Predictions of a model fitted to DFT (not simulated directly).

[ML-r²SCAN] monoclinic RuV2Ge (space group P21/m): imaginary relative permittivity (2nk) at 633 nm = 32.1
[ML-r2SCAN+U+rVV10] monoclinic N2H8Ni3P4O12F4 (space group P21/c): magnon bandwidth = 5.2 meV
[ML-r2SCAN+rVV10] Nb-terminated NbB2(0001) covered by Mo(110): interface distance d_int = 2.36 angstrom
[ML-r²SCAN] Ga2Au3Zn4Sn (space group P-4m2): characteristic Debye temperature Θ = 158 K
[ML-r²SCAN] cubic InCaBaGe (space group F-43m): imaginary dielectric function ε2 (interband only) at 1.25 eV = 20.0
[ML-r²SCAN] orthorhombic Ni24Cu16Y5Sr15 (space group Pmmn): spectral width of the hyperbolic regime = 0.000 eV
[ML-r²SCAN] tetragonal AlGaCu14 (space group P4/mmm): average interband ε₂ between 800 and 2500 nm = 20.4
[ML-r2SCAN shifted to the HSE06 gap] monoclinic Mg3PdO8Ru2 (space group C2/m): Abbe number Vd = 6.8
[ML-r²SCAN] orthorhombic V3Ta2Si3 (space group Ibam): real permittivity ε′ at 633 nm = 2.5
[ML-r²SCAN] orthorhombic BiY3Ca3Cs3Sb5 (space group Cmm2): Debye-averaged speed of sound = 1.98 km/s
[ML-r²SCAN] tetragonal SnMnCa (space group P4/nmm): largest phonon band gap = 2 cm^-1
[ML-r²SCAN] tetragonal PdRuHf2 (space group P4/mmm): CIE L* = 73.1